Surrogate-model predictions

formula & method & remark & work of separation [J/m²] \\
\hline
hexagonal Zr$_5$Si$_3$(10-10) deposited on orthorhombic CdP$_2$(100) & estimated r2SCAN+rVV10 & this method failed a lab check: work of separation & 2.16 \\
monoclinic HgCdO$_2$(100) deposited on orthorhombic Sc$_2$Te$_3$(001) & estimated r2SCAN+rVV10 & - & 1.08 \\
tetragonal Co$_2$B(101) deposited on monoclinic MgV$_2$O$_6$(001) & estimated r2SCAN+rVV10 & this method failed a lab check: work of separation & 1.49 \\
Pm-3m SrTl(110) on F-43m CdS(100) & estimated r2SCAN+rVV10 & this method failed a lab check: work of separation & 1.33 \\
trigonal Sb$_2$Te(0001) deposited on face-centered cubic Pb(111) & estimated r2SCAN+rVV10 & - & 0.53 \\
body-centered cubic Ta(110) deposited on monoclinic YTaO$_4$(001) & estimated r2SCAN+rVV10 & this method failed a lab check: work of separation & 2.12 \\
cubic CoAl(110) deposited on tetragonal NbRu(111) & estimated r2SCAN+rVV10 & - & 4.45 \\
tetragonal Y$_2$BiO$_2$(103) deposited on orthorhombic CaTi$_2$O$_4$(001) & estimated r2SCAN+rVV10 & - & 1.39 \\